Machine-learning estimates, not calculations

BP(110) (F-43m)/Bi₂Te₃(0001) (R-3m)
functional: ML-predicted r²SCAN+rVV10
work of separation: 0.32 J/m²

I41/a BaMoO4(112) on I-4 Cu2ZnSnS4(001)
functional: ML-predicted r²SCAN+rVV10
work of separation: 0.74 J/m²